ML estimates for real and hypothetical materials (not first-principles results)

According to ML-r2SCAN, LiYZrFeO₅ in P2₁2₁2, #18 has a Weiss temperature of -216 K. According to ML-r2SCAN, Zr₂Ni₄Zn₃Al in P4̄m2, #115 has a reflectance at the dip minimum of 50.4 %. According to ML-r2SCAN, Sr₆Co₄Ni₁₂Ge₃As₁₂P₉ in Immm, #71 has an E_coh per atom of 4.15 eV/atom. At the ML-r2SCAN level, CaYMo in Cmcm shows an elastic modulus (E) of 56 GPa. According to ML-r2SCAN, Cr₃SnTe₈ in R3̄m, #166 has an energy of the lowest non-ferromagnetic order relative to the ferromagnetic state of 1 meV per magnetic atom. At the ML-r2SCAN level, Fr2ThF6 in Immm (at 300 K) shows a coherences' conductivity κ_C as a percentage of total lattice thermal conductivity of 14.0. At the ML-r2SCAN level, SrLaZn₂Si₂ in Pmm2, #25 shows a hyperbolic window width of 0.000 eV. At the ML-r2SCAN+rVV10 with HSE06 band edges level, P63mc ZnO(11-20) on Pnma Sr3GeO(100) shows a CBM of ZnO relative to Sr₃GeO of -0.94 eV. At the ML-r2SCAN level, HgHfO₃ in I4/mcm, #140 shows a hole mass parallel to the c-axis of 1.88 mₑ. According to ML-r2SCAN, AuNiP₂ in I4, #79 (remark: probably metallic, and in good metals electrons carry most of the heat) has a lower limit of lattice thermal conductivity of 0.794 W/mK. At the ML-r2SCAN level, CaIrPdSb₂ in P4/nmm, #129 shows a ħω_p,min of 3.17 eV. At the ML-r2SCAN+rVV10 level, Sr₂ZnSbAs in P2₁/m, #11 (T = 300 K) shows a frequency at 90% cumulative lattice thermal conductivity of 96 1/cm. At the ML-r2SCAN level, Al₂ZnSn₂ in C2/m, #12 shows a lowest plasmon frequency of 14.0 eV. At the ML-r2SCAN level, La₃₀Sc₂₅Ir₂Pd₃ in I4mm, #107 shows a root-mean-square Fermi velocity of 1.76 ×10⁵ m/s. According to ML-r2SCAN, Y₃CBi in Pm3̄m, #221 has an imaginary dielectric function ε_2 (interband only) at 1.25 eV of 18.0. At the ML-r2SCAN level, Y₂Al₃Si in Pmm2, #25 shows a worst-axis ρ_0λ of 25.5 ×10⁻¹⁶ Ω m². At the ML-r2SCAN+rVV10 level, Sr₂₀Ca₃BeS₂₄ in C2/m, #12 shows a ZPVE of 31.9 meV per atom. According to ML-r2SCAN, Hf₄Co₄Si₇ in I4/mmm, #139 has a formation enthalpy with spin-orbit coupling of -0.73 eV/atom. According to ML-r2SCAN, BaNi9Ga3 in P42/mmc has a hyperbolic window width of 0.000 eV. According to ML-r2SCAN, ScBa₅Ga in P4/mmm, #123 has an imaginary dielectric function ε_2 (interband only) at 1 eV of 25.9. According to ML-r2SCAN, InNb(PO₄)₂ in C2/m, #12 has an estimated derivative of the band gap with respect to ln V of 5.49 eV. According to ML-r2SCAN, Fe₄IrZn₅ in C2/m, #12 has a transport spin polarization of 63 %. At the ML-r2SCAN level, ZrCoP₂ in Pmc2₁, #26 shows a transverse sound velocity of 4.02 km s⁻¹. At the ML-r2SCAN level, CaTi(BO₃)₂ in R3̄, #148 shows a widest gap in the phonon density of states of 247 1/cm.